Estimates for ideal, clean interfaces

## film of orthorhombic FeAl₃Si₂(100) on hexagonal Hf(10-10)
ML-r2SCAN+rVV10 results
interface separation energy: 3.69 J/m²